Approximate values: calculated results with some random noise added.

Based on approximate r2SCAN+rVV10, the unrelaxed work of separation for single-layer HfSe2/NiAl (110) is estimated at 0.27 J/m².
Density functional theory with approximate r2SCAN+rVV10 with HSE06 band edges puts the valence offset (film less substrate) for the Cu2ZnSnSe4 (100)/Ag2ZnSnS4 (001) heterointerface at about -0.26 eV.
Here the segregation energy (from the interior of In0.5Al0.5P) for Ge in place of Al, Ga or In at the interface of In0.5Al0.5P on In0.5Ga0.5P(001) (1.55×10¹⁴ per cm²) is given by approximate r²SCAN as -0.01 eV.
The predicted segregation energy per defect for a (10-12) grain boundary in Ru with O in hole 1, using approximate r²SCAN, is -2.34 eV.
With exchange and correlation described by approximate HSE06, the migration barrier (in all three dimensions) for Ni_i diffusion in zinc-blende ZnS (F-43m, cubic, q = 0) is 1.23 eV.
Method: approximate HSE06 (VASP, unrelaxed, k points: 2); property: segregation energy from the bulk; structure: a-Ti0.50Si0.50/Si (contact sample 23, dopant: B_Si, plane 2, site 1, NN: 4 Si); value: -0.66 eV.
For the electron barrier from the lower sheet into the upper for Mo0.75W0.25Se2 on BiITe, the approximate r2SCAN+rVV10 with HSE06 band edges value is about 0.6 eV.
Approximate HSE06 predicts the transition level below conduction band (+3/+2) for the Ga-Fe pair (Ga_i–Fe_Ga) in wurtzite gallium nitride (P63mc, hexagonal) (remark: Fe_Ga–Ga_i(+3) has rearranged away from the named sites; Fe_Ga–Ga_i(+2) has rearranged away from the named sites) to be about 2.72 eV.
With approximate r²SCAN, the migration barrier (in all three dimensions) for diffusion of the Mn_Ti-V_Ti complex in rock-salt titanium nitride (Fm-3m, cubic) is about 3.43 eV.
Within the approximate HSE06+SOC approximation, the electron barrier from the first layer into the second for the GaSb/In0.125Al0.4375Ga0.4375Sb heterojunction, coherently strained to (001)-oriented AlSb takes the value 0.3 eV.
The segregation energy per defect for a (11-24) Ru GB with C solute in interstitial void 3, according to approximate r²SCAN, is -0.03 eV.
The transition level above valence band (+2/0) that approximate HSE06 assigns to O on N's site next to a vacancy of N in β-Si3N4 (P63/m) is about 1.9 eV.
The approximate HSE06 number for the binding energy (positive if they attract) (Fermi level at the valence band's top) of the vacancy-S pair (V_P–S_P) in zinc-blende gallium phosphide (F-43m, cubic) (remark: S_P–v_P can rearrange into a lower defect; v_P can rearrange into a lower defect) is about -0.25 eV.
Density functional theory with approximate HSE06 puts the binding energy (positive if they attract) (between neutral defects) for In on Si's site next to Te on Si's site in diamond cubic Si (Fd-3m) at about 1.99 eV.
The segregation energy (from the interior of Si0.25Ge0.75) obtained with approximate HSE06 for P substituting for Ge or Si at the interface of Ge grown on Si0.25Ge0.75(001) (1.59×10¹⁴ atoms/cm²) (remark: the alloy is an ordered stand-in) is about 0.0 eV.
Method: approximate PBE0; property: binding energy (positive if they attract) (W_Hf(+1) + v_Hf(-4) → W_Hf–v_Hf(-3)); structure: the vacancy-W pair (V_Hf–W_Hf) in monoclinic hafnium oxide (remark: W_Hf–v_Hf can rearrange into a lower defect; v_Hf(-4) may not be converged); value: 1.1 eV.
The migration barrier (in all three dimensions) obtained with approximate HSE06 for Ga_i diffusion in garnet YAG (Ia-3d, cubic, q = +1) is about 0.40 eV.
